Values estimated by a neural network (not simulated directly):

| Crystal | Functional | Remark | Electron barrier [eV] |
|---|---|---|---|
| monolayer InSe on Sb(0001) | ML-r2SCAN+rVV10 with HSE06 band edges | this method failed a lab check | 0.4 |
| monolayer PbI2 on TiTe2 | ML-r2SCAN+rVV10 with HSE06 band edges | this method failed a lab check | 0.8 |
| Mg(0001)/1L-PdS₂ junction | ML-r2SCAN+rVV10 with HSE06 band edges | this method failed a lab check | 0.7 |
| Cu(111)/1L-GeS junction | ML-r2SCAN+rVV10 with HSE06 band edges | this method failed a lab check | 1.0 |
| Ru(0001)/1L-MoSi₂N₄ junction | ML-r2SCAN+rVV10 with HSE06 band edges | this method failed a lab check | 0.3 |
| Al(111)/1L-PdSe₂ junction | ML-r2SCAN+rVV10 with HSE06 band edges | this method failed a lab check | 0.9 |
| monolayer TiS3 on NbS2 | ML-r2SCAN+rVV10 with HSE06 band edges | this method failed a lab check | 1.0 |
| Sb(011̄2)/1L-phosphorene junction | ML-r2SCAN+rVV10 with HSE06 band edges | this method failed a lab check | 0.5 |